Estimates for ideal, clean interfaces

Mg (0001)/Si-terminated Mo3Si (110) (A15 type) interface; ML-estimated r2SCAN+rVV10 (remark: this method has passed no lab check, and failed one on pairs that react); work of interfacial separation per unit area: 2 J/m2
Ir (100) [Fm-3m] on top of Rb3AuO (100) [Pm-3m]; ML-estimated r2SCAN+rVV10 (remark: this method failed a lab check: work of separation); interface separation energy: 1.41 J/m2
Pm-3m NiAl(110) on P4/mmm K2PdCl4(100); ML-estimated r2SCAN+rVV10 (remark: this method failed a lab check: work of separation); interface separation energy: 0.25 J/m2
Al2O3 (100) [C2/m] on top of Ba2NF (01-12) [R-3m]; ML-estimated r2SCAN+rVV10; interface separation energy: 0.36 J/m2